{"formula": "amorphous Sb44Al40Y16 oxide", "xc": "ML-r2SCAN with HSE06's shift", "remark": "a learned potential made the glass; this method failed a lab check", "predicted Tauc gap [eV]": 3.71}
{"formula": "(130)-oriented BeYCsSe₃ surface", "sg": "Cmcm", "case": "from the bulk band edges", "xc": "ML-r2SCAN+rVV10", "ionization energy [eV]": 4.95}
{"formula": "ML PbI₂ in contact with Ni(100)", "xc": "ML-r2SCAN+rVV10 with HSE06 band edges", "remark": "this method failed a lab check", "electron barrier [eV]": 1.00}
{"formula": "(101̄)-oriented InRuMg₂ surface", "sg": "P2₁/m", "xc": "ML-r²SCAN", "work function [eV]": 3.61}
{"formula": "GaAs0.375Sb0.625/In0.1875Al0.1875Ga0.625As0.125Sb0.875 on In0.8125Ga0.1875P(001)", "xc": "ML-HSE06 + SOC", "remark": "this method failed a lab check", "hole barrier from the first layer into the second [eV]": -0.23}
{"formula": "Ti3Si", "sg": "P42/n", "case": "(110) surface", "xc": "ML-RPBE", "adsorption energy of H by RPBE [eV]": -1.00}
{"formula": "Sc3IrGa2AlSi2", "sg": "Amm2", "xc": "ML-r²SCAN", "plasma frequency [eV]": 2.77}
{"formula": "(111̄)-oriented Ga₆Y₁₇LuO₃₆ surface", "sg": "Cm", "xc": "ML-r²SCAN", "surface energy [J/m2]": 1.23}
{"formula": "Nd₂Pr₃Ba₅Ge₅H₅", "sg": "Cm", "xc": "ML-r²SCAN", "remark": "without LO-TO splitting", "highest zone-center phonon frequency [cm-1]": 991}
{"formula": "Sr10Sc3Ga5Ge10", "sg": "Cmcm", "xc": "ML-r²SCAN", "shear modulus [GPa]": 35.0}
{"formula": "(102)-oriented LaSeP surface", "sg": "P2₁/c", "xc": "ML-r²SCAN", "ionization energy [eV]": 4.28}
{"formula": "Al₄GeO₈", "sg": "P4̄m2", "xc": "ML-HSE06, on the structure from r2SCAN", "electronic permittivity": 2.95}
{"formula": "TiIr₄MgLu₂", "sg": "P4/mmm", "xc": "ML-r²SCAN", "plasma frequency [eV]": 3.07}
{"formula": "amorphous arsenic-selenium-sulfur (13 at.% As, 41 at.% Se and 46 at.% S)", "xc": "ML-r²SCAN", "remark": "a learned potential made the glass", "static dielectric constant": 6.97}
{"formula": "Cs2NaBP2", "sg": "C2/m", "xc": "ML-r2SCAN and r2SCAN+rVV10", "static dielectric constant": 8.3}
{"formula": "amorphous Sr/Ge-doped SiO₂ (7 cation % Sr and 6 cation % Ge)", "xc": "ML-r2SCAN+rVV10", "remark": "a learned potential made the glass", "density [g/cm³]": 2.50}